Estimates from a network trained on simulations for real and hypothetical materials.

| compound | space group | functional | remark | result |
|---|---|---|---|---|
| AlB3Ga2Hf3O15 | C2/c, monoclinic | ML-hybrid DFT (HSE06) | - | predicted band-gap energy 6.35 eV |
| YGa6 on Ga2AsSb(110) | - | ML-r²SCAN with HSE06 band edges | this method failed a lab check | electron Schottky barrier 0.07 eV |
| PdSrV2 | Cmcm, orthorhombic | ML-r²SCAN+rVV10 | - | predicted band-gap energy 0.00 eV |
| (110)-oriented GaO2 surface | P4_2/mnm, tetragonal | ML-DFT (r2SCAN) | - | ionization energy 7.39 eV |
| Ca3Au | I-4 | ML-DFT (r2SCAN) | - | predicted band-gap energy 0.00 eV |
| AlHg6 | R-3, rhombohedral | ML-DFT (r2SCAN) | - | enthalpy of formation 0.08 eV per atom |
| O6PtSn2 | Pnnm, orthorhombic | ML-DFT (r2SCAN) | - | effective mass of holes 2.94 m0 |
| N2TaVZr2 | P4mm, tetragonal | ML-DFT (r2SCAN) | - | modulus of rigidity 127 GPa |
| Bi2Pa2S7Se | Fddd, orthorhombic | ML-r²SCAN+rVV10 | - | enthalpy of formation -1.16 eV per atom |
| LaSc0.75Al0.25O3/LaInO3 interface, (001) orientation, at the in-plane lattice constant of LaScO3 | - | an ML model of a dielectric-dependent hybrid with spin–orbit coupling | this method failed a lab check | CBO (LaInO3 relative to LaAl0.25Sc0.75O3) -1.18 eV |
| GeHfRh | P-62m, hexagonal | ML-DFT (r2SCAN) | - | predicted band-gap energy 0.00 eV |
| Sc3RuC4 on Si(110), with segregated Te | - | ML-r²SCAN with HSE06 band edges | this method failed a lab check | electron Schottky barrier 0.28 eV |
| (112)-oriented Ag3NdZn surface | I4mm, tetragonal | an ML model of the study of adsorption in HSE06+D4 (starting from r²SCAN's structures) | - | adsorption energy ΔE_H calculated with HSE06+D4 -0.43 eV |
| melt-quenched amorphous ZnSiOx (Zn:Si = 82:18) | - | ML-DFT (r2SCAN) | a learned potential made the glass | static dielectric constant 10.6 |
| (01-15)-oriented Ba2LiZn surface | R3m, rhombohedral | ML-DFT (r2SCAN) | - | F adsorption energy (r2SCAN) -3.03 eV |
| (110)-oriented Co2GeMn surface | Fm-3m, cubic | an ML model of the study of adsorption in HSE06+D4 (starting from r²SCAN's structures) | - | adsorption energy ΔE_H calculated with HSE06+D4 -1.12 eV |